Learned estimates of DFT results for possibly hypothetical materials (not calculations).

## ordered Ga0.2Al0.8 [P-3m1]
ML-r2SCAN results
colour CIELAB (L*): 96.4

## In2NiZr [Cmcm]
ML-r2SCAN results
colour CIELAB (L*): 76.0

## Ni3BaSr [P3m1]
ML-r2SCAN+rVV10 results
colour CIELAB (L*): 74.5

## Ca2In3Sn3 [P4mm]
ML-r2SCAN results
colour CIELAB (L*): 89.9

## Ti5ZrN5 [C2/m]
ML-r2SCAN results
colour CIELAB (L*): 82.7

## MnTi6Ge2 [P-62m]
ML-r2SCAN results
colour CIELAB (L*): 76.0

## AuFePTe [R-3m]
ML-r2SCAN results
colour CIELAB (L*): 73.9

## Rh4Cu3LaO12 [Im-3]
ML-r2SCAN results
colour CIELAB (L*): 65.9

## Ir2ZrSrSb2 [P-3m1]
ML-r2SCAN results
colour CIELAB (L*): 69.5

## VPd2Ba2 [Fdd2]
ML-r2SCAN results
colour CIELAB (L*): 74.3

## NiNb2Si [Amm2]
ML-r2SCAN results
colour CIELAB (L*): 77.8

## In4CoSr [P63mc]
ML-r2SCAN results
colour CIELAB (L*): 82.4

## Co4Sc4Mg2GeC2 [Pc]
ML-r2SCAN results
colour CIELAB (L*): 75.7

## LaTiGeGa2 [I4mm]
ML-r2SCAN results
colour CIELAB (L*): 76.9

## SrPt2GeSb [P21/m]
ML-r2SCAN results
colour CIELAB (L*): 79.2

## BiGaBa2 [Amm2]
ML-r2SCAN results
colour CIELAB (L*): 69.9

## La6Cu2Pd [C2/m]
ML-r2SCAN results
colour CIELAB (L*): 84.3

## La2PdZn2 [C2/m]
ML-r2SCAN results
colour CIELAB (L*): 81.4

## La2Y3Mn2Zn24Ru2 [P-43m]
ML-r2SCAN results
colour CIELAB (L*): 81.6

## Sc2HfZrCo4 [P2/m]
ML-r2SCAN results
colour CIELAB (L*): 73.7

## Sc2Ir2Al3Ge [Cm]
ML-r2SCAN results
colour CIELAB (L*): 76.3

## Mo5Ni2N5 [Cmmm]
ML-r2SCAN results
colour CIELAB (L*): 80.2

## Ti5Mn2Zn5Ga2Pt2 [I-4m2]
ML-r2SCAN results
colour CIELAB (L*): 78.4

## SrCaY16NiSb6Pt3 [R3m]
ML-r2SCAN+rVV10 results
colour CIELAB (L*): 67.9